Machine-learning estimates, not calculations

| Compound | Case | Functional | Complex binding energy, B_Si(-1) + Fe_i(+1) → B_Si–Fe_i(0) [eV] |
|---|---|---|---|
| zinc-blende SiGe | Fe at an interstitial site paired with the B-on-Si substitution at nearest-neighbour distance, an ordered alloy | ML-HSE06 | 0.53 |